Machine-learning estimates, not calculations

## hexagonal NbSe2(0001)/rhombohedral RbNdO2(0001) junction
ML-estimated r2SCAN+rVV10 results
remark: this method failed a lab check: work of separation
work of separation: 0.55 J/m²

## cubic CoSb3(110)/cubic Mg2Si(110) junction
ML-estimated r2SCAN+rVV10 results
work of separation: 1.65 J/m²

## Pm-3m NbIr3(110) on Fm-3m KI(110)
ML-estimated r2SCAN+rVV10 results
remark: this method failed a lab check: work of separation
work of separation: 1.03 J/m²

## monoclinic ZrTe3(001)/hexagonal Co(10-10) junction
ML-estimated r2SCAN+rVV10 results
work of separation: 1.52 J/m²